Machine-learning estimates, not calculations

Pm-3m TbHg(110) on Pm-3m LaAlO3(110) / ML-r²SCAN+rVV10 (remark: this method failed a lab check: work of separation) / work of separation 2 J/m²
cubic TbHg(110)/orthorhombic LaAsTe(001) / ML-r²SCAN+rVV10 (remark: this method failed a lab check: work of separation) / work of separation 1.4 J/m²
bcc Cs(111)/rhombohedral Bi2Se3(0001) / ML-r²SCAN+rVV10 (remark: this method failed a lab check: work of separation) / work of separation 0.7 J/m²
I41md NbAs(101) on P41212 Ti5Si4(100) / ML-r²SCAN+rVV10 / work of separation 3.4 J/m²
P21/m Ir4Si5(100) on P63/mmc PdTe(0001) / ML-r²SCAN+rVV10 / work of separation 2.3 J/m²
cubic Mo3Si(110)/tetragonal SnO2(110) / ML-r²SCAN+rVV10 (remark: this method failed a lab check: work of separation) / work of separation 2.7 J/m²
hexagonal HfB2(10-11)/cubic CoSi2(110) / ML-r²SCAN+rVV10 / work of separation 3.6 J/m²
B2 VTc(110)/orthorhombic BaH2(001) / ML-r²SCAN+rVV10 (remark: this method failed a lab check: work of separation) / work of separation 1.4 J/m²
P6/mmm SrPd5(10-10) on Pm-3m TmMg(100) / ML-r²SCAN+rVV10 / work of separation 4.3 J/m²
La(111) on top of CoSi2(111) / ML-r²SCAN+rVV10 (remark: this method has passed no lab check, and failed one on pairs that react) / work of separation 3.5 J/m²
B2 YAg(110)/tetragonal Sn(100) / ML-r²SCAN+rVV10 / work of separation 2 J/m²
TiSi2(001) (Cmcm)/4H-CdBr2(0001) / ML-r²SCAN+rVV10 (remark: this method failed a lab check: work of separation) / work of separation 0.3 J/m²
hexagonal Cd(0001)/cubic Pd13Te3(111) / ML-r²SCAN+rVV10 / work of separation 2.7 J/m²
tetragonal CrO2(100)/orthorhombic LaYO3(100) / ML-r²SCAN+rVV10 (remark: this method failed a lab check: work of separation) / work of separation 2 J/m²
hexagonal AlB2(10-12)/cubic YMg(100) / ML-r²SCAN+rVV10 / work of separation 3.3 J/m²
P6222 NbSi2(10-10) on I-43d Cu15Si4(110) / ML-r²SCAN+rVV10 / work of separation 3.7 J/m²
orthorhombic NbB(111)/trigonal BaMg2Bi2(10-11) / ML-r²SCAN+rVV10 (remark: this method failed a lab check: work of separation) / work of separation 1.6 J/m²
C15 HfMo2(110)/cubic KMgF3(110) / ML-r²SCAN+rVV10 (remark: this method failed a lab check: work of separation) / work of separation 1.2 J/m²
Fe(110) on Ca-ended CaTiO3(010) (orthorhombic perovskite structure) / ML-r²SCAN+rVV10 (remark: this method failed a lab check: a work of adhesion's change between two substrates) / work of separation 1.4 J/m²
fluorite-type PtIn2(110)/bcc Cs(100) / ML-r²SCAN+rVV10 / work of separation 1 J/m²
cubic TbHg(111)/rock-salt NaI(100) / ML-r²SCAN+rVV10 (remark: this method failed a lab check: work of separation) / work of separation 0.5 J/m²
monoclinic Ni3Sn4(100)/hexagonal FeSn(20-21) / ML-r²SCAN+rVV10 / work of separation 2.4 J/m²
cubic BaNbO3(110)/Chevrel-phase Mo3Te4(11-20) / ML-r²SCAN+rVV10 / work of separation 0.9 J/m²
Zr(0001) on top of YAlO3(010) / ML-r²SCAN+rVV10 (remark: this method failed a lab check: a work of adhesion's change between two substrates) / work of separation 3.1 J/m²